A fitted model's guesses for materials that may not exist.

crystal  space group  system  functional  specific surface energy [J m-2]
tetragonal Co1 Cu2 La6(111)  P4/nmm  -  ML-DFT (r2SCAN)  0.79
monoclinic Ag3 Br3 Cs2 F3 Fr1(41-1)  P2  -  ML-r2SCAN+rVV10  0.30
C18H16  C2/c  (110) surface  ML-DFT (r2SCAN)  0.03
orthorhombic Fr1 Ga1 Sb4(103)  Pnma  -  ML-DFT (r2SCAN)  0.39
cubic Ag2 Sr1(210)  Fd-3m  -  ML-DFT (r2SCAN)  0.72
Ge3O  R-3c  (11-23) surface  ML-DFT (r2SCAN)  0.72
TlAg3F6  P21/c  (001) surface  ML-r2SCAN+rVV10  0.49
orthorhombic Be1 Bi1 Mo3 Te3 Ti1(010)  Imma  -  ML-r2SCAN+rVV10  0.25